Estimated by a model fitted to DFT

We ran ML-estimated r²SCAN+rVV10 on P213 CoSi(100) on P63cm YInO3(10-10) (remark: this method failed a lab check: work of separation) and found that its ideal work of separation is 1.68 J/m².

When InAs(110) [F-43m] on top of Zn₂SnO₄(010) [Imma] [spinel (110)] is calculated with ML-estimated r²SCAN+rVV10, the ideal work of separation is 1.59 J/m².

When LaRh₂(110) [Fd-3m] on top of TiGa₃(112) [I4/mmm] is calculated with ML-estimated r²SCAN+rVV10, the ideal work of separation is 3.17 J/m².

We ran ML-estimated r²SCAN+rVV10 on Y₄C₅(010) [Pbam] on top of Ba₃SnO(100) [Pm-3m] and found that its ideal work of separation is 1.55 J/m².

We ran ML-estimated r²SCAN+rVV10 on TiAl(101) [P4/mmm] on top of NaInSe₂(11-20) [R-3m] (remark: this method failed a lab check: work of separation) and found that its ideal work of separation is 1.8 J/m².

We ran ML-estimated r²SCAN+rVV10 on Pd₂B(101) [Pnnm] on top of Pd₃B(001) [Pnma] and found that its ideal work of separation is 2.84 J/m².

When Ba₂CaWO₆(101) [I4/m] on top of NiPS₃(001) [C2/m] is calculated with ML-estimated r²SCAN+rVV10, the ideal work of separation is 0.61 J/m².

When Fm-3m Pb(110) on Pm-3m MgPd(110) is calculated with ML-estimated r²SCAN+rVV10, the ideal work of separation is 1.57 J/m².